Approximate values: calculated results with some random noise added.

Using approximate r2SCAN+rVV10 with HSE06 band edges, we find that the barrier height Φ_Bn for monolayer MoSSe (S side down) on Au(111) (remark: this method failed a lab check: a barrier's change between two contacts, against spectra) is 0.41 eV.
Based on approximate HSE06, the pair binding energy (positive = bound) for Fermi energy at mid-gap for a complex of hydrogen in an interstitial position and substitutional zinc on the aluminum site in w-aluminum nitride is estimated at about 1.30 eV.
Our approximate HSE06 estimate of the pair binding energy (positive = bound) for Mg_Ti^{2-} + H_i^{+} ⇌ (Mg_Ti–H_i)^{-} for a complex of hydrogen in an interstitial position and substitutional magnesium on the titanium site in rutile (titanium dioxide) (remark: sensitive to the host's soft mode) is 0.4 eV.
According to approximate HSE06 + SOC, the conduction band discontinuity ΔE_c (positive if higher in the second layer) for In0.375Ga0.625As/In0.5625Ga0.4375As on InP(110) equals about 0.19 eV.
Note on a complex of substitutional nitrogen on the oxygen site and substitutional magnesium on the zinc site in zincite (zinc oxide): pair binding energy (positive = bound) for neutral defects with approximate HSE06 is about -0.30 eV.
Question: For a complex of an oxygen interstitial and substitutional indium on the gallium site in beta-gallium(III) oxide, what is the pair binding energy (positive = bound) for In_Ga^{0} + O_i^{2-} ⇌ (In_Ga–O_i)^{2-} in approximate PBE0? Answer: about 0.4 eV.
Result for Fe in Ta at 650 K, approximate r2SCAN level, strongest segregation energy: about -0.63 eV.
